Machine-learning estimates, not calculations

| Crystal | Functional | Remark | Work of separation [J/m²] |
|---|---|---|---|
| R-3m Pt2Te3(0001) on Im-3m V(100) | surrogate r2SCAN+rVV10 | - | 2.09 |
| tetragonal Cu2CdSnS4(001) deposited on tetragonal Cu2ZnGeSe4(001) | surrogate r2SCAN+rVV10 | - | 0.58 |
| cubic Fe(110) deposited on rhombohedral KYS2(10-14) | surrogate r2SCAN+rVV10 | this method failed a lab check: work of separation | 1.07 |
| cubic Ag(100) deposited on tetragonal BaSe3(001) | surrogate r2SCAN+rVV10 | this method failed a lab check: work of separation | 1.19 |
| cubic ScPd3(100) deposited on cubic TbHg(100) | surrogate r2SCAN+rVV10 | - | 3.37 |
| Pm-3m FeCo(110) on P63/mmc MnSb(10-10) | surrogate r2SCAN+rVV10 | - | 2.94 |
| Pm-3m YPd3(111) on R-3m Bi2Te3(0001) | surrogate r2SCAN+rVV10 | this method failed a lab check: work of separation | 1.32 |
| rhombohedral Ni3C(10-14) deposited on cubic Sc3InN(100) | surrogate r2SCAN+rVV10 | - | 3.76 |
| P63/mmc Cr2AlC(0001) on I4/m Nb21S8(110) | surrogate r2SCAN+rVV10 | - | 4.51 |
| cubic Co2MnSi(110) deposited on cubic PrH2(110) | surrogate r2SCAN+rVV10 | - | 2.54 |
| I4/mmm TiGa3(101) on R-3m LiPb(11-20) | surrogate r2SCAN+rVV10 | - | 1.45 |
| cubic VIr3(110) deposited on tetragonal CuGaS2(110) | surrogate r2SCAN+rVV10 | this method failed a lab check: work of separation | 2.74 |
| P63/mmc Dy(0001) on 4H SiC(0001)A | surrogate r2SCAN+rVV10 | this method failed a lab check: work of separation | 4.82 |
| tetragonal CuAl2(101) deposited on cubic VH2(111) | surrogate r2SCAN+rVV10 | - | 1.91 |
| tetragonal La2BiO2(101) deposited on tetragonal MnPd(110) | surrogate r2SCAN+rVV10 | - | 1.8 |
| P213 PdGa(100) on Pm-3m NiAl(110) | surrogate r2SCAN+rVV10 | - | 2.62 |
| tetragonal Nb3Si2(110) deposited on cubic Al(110) | surrogate r2SCAN+rVV10 | - | 3.57 |
| hexagonal CaIn2P2(0001) deposited on tetragonal Cu2S(102) | surrogate r2SCAN+rVV10 | - | 1.29 |
| rhombohedral MgAl2Se4(0001) deposited on tetragonal Ag2BaGeS4(100) | surrogate r2SCAN+rVV10 | - | 0.23 |
| cubic Pt(110) deposited on orthorhombic CdP2(100) | surrogate r2SCAN+rVV10 | this method failed a lab check: work of separation | 2.76 |
| trigonal Co2AlSi2(11-20) deposited on cubic VIr3(111) | surrogate r2SCAN+rVV10 | - | 4.44 |
| cubic TbAs(100) deposited on hexagonal Re(10-10) | surrogate r2SCAN+rVV10 | - | 2.67 |
| cubic BN(110) deposited on tetragonal Sr2ZnN2(110) | surrogate r2SCAN+rVV10 | - | 0.66 |
| Hf(0001) coating on ZnTiO3(10−14) (ilmenite type) | surrogate r2SCAN+rVV10 | this method failed a lab check: a work of adhesion's change between two substrates | 2.86 |